Estimates for ideal, clean interfaces

Formula	Method	Remark	Result
PaAs<sub>2</sub>(001)/zinc indium selenide (100)	ML-r2SCAN+rVV10	this method failed a lab check: work of separation	ideal work of separation (W<sub>sep</sub>) 0.69 J/m^2
rhodium trifluoride (0001)/rhombohedral alumina(0001)	ML-r2SCAN+rVV10	-	ideal work of separation (W<sub>sep</sub>) 3.36 J/m^2
BaAg<sub>2</sub>(011)/fcc cobalt(110)	ML-r2SCAN+rVV10	-	ideal work of separation (W<sub>sep</sub>) 1.93 J/m^2
Pm-3m LaB6(111) on R-3m Sr3V2O8(0001)	ML-r2SCAN+rVV10	this method failed a lab check: work of separation	ideal work of separation (W<sub>sep</sub>) 0.9 J/m^2
interface between lead(111) and C-terminated antiperovskite-type Ti<sub>3</sub>AlC(111)	ML-r2SCAN+rVV10	this method has passed no lab check, and failed one on pairs that react	separation work 1.79 J/m^2
TaIr<sub>3</sub>(111)/magnesium antimonide (0001)	ML-r2SCAN+rVV10	this method failed a lab check: work of separation	ideal work of separation (W<sub>sep</sub>) 2.09 J/m^2
niobium gallium carbide (0001)/BaCu<sub>2</sub>Se<sub>2</sub>(100)	ML-r2SCAN+rVV10	this method failed a lab check: work of separation	ideal work of separation (W<sub>sep</sub>) 3.22 J/m^2
Fm-3m ErSb(100) on Fm-3m Ir(110)	ML-r2SCAN+rVV10	-	ideal work of separation (W<sub>sep</sub>) 3.24 J/m^2
strontium orthotitanate (001)/aluminum nitride (10-10)	ML-r2SCAN+rVV10	-	ideal work of separation (W<sub>sep</sub>) 1.39 J/m^2
Pmc21 AlGaN2(100) [wurtzite (11-20)] on Fm-3m RbF(100)	ML-r2SCAN+rVV10	-	ideal work of separation (W<sub>sep</sub>) 0.57 J/m^2
Gd<sub>3</sub>GaO<sub>6</sub>(110)/zinc telluride (110)	ML-r2SCAN+rVV10	-	ideal work of separation (W<sub>sep</sub>) 0.47 J/m^2
molybdenum diboride (10-11)/HgIn(01-12)	ML-r2SCAN+rVV10	-	ideal work of separation (W<sub>sep</sub>) 2.3 J/m^2
indium bismuthide (001)/titanium trialuminide (101)	ML-r2SCAN+rVV10	-	ideal work of separation (W<sub>sep</sub>) 1.39 J/m^2
calcium sulfide (100)/lithium selenide (110)	ML-r2SCAN+rVV10	-	ideal work of separation (W<sub>sep</sub>) 0.8 J/m^2
Fd-3m LaNi2(111) on I-4 Ni3P(110)	ML-r2SCAN+rVV10	-	ideal work of separation (W<sub>sep</sub>) 2.7 J/m^2
interface between CuPd(110) and rock salt-type vanadium carbide (110)	ML-r2SCAN+rVV10	this method has passed no lab check, and failed one on pairs that react	separation work 3.91 J/m^2